Surrogate-model predictions for materials that may not exist (not first-principles results):

Calculations on a substitutional vanadium impurity at the indium site in Cu2InAlS4 (I-4) with ML-r²SCAN with HSE06 band edges (remark: further charges may be stable) yield a (+1/0) donor level above the valence band of 0.38 eV.
Calculations on the point defect H_i in CuRhO2 (R-3m) with ML-HSE06 (remark: further charges may be stable) yield a (+1/0) donor level above the valence band of 0.60 eV.